Estimated by a model fitted to DFT

ML-predicted HSE06 hybrid DFT run on w-aluminum nitride, Sr_Al-Cl_i associate (remark: shallow levels aren't counted) finished: trap level Et − Ev (2+/+) = 0.3 eV
surrogate HSE06 hybrid DFT run on rutile tin dioxide [P4_2/mnm], La_Sn-Te_O associate (remark: shallow levels aren't counted) finished: trap level Et − Ev (5+/3+) = 1.04 eV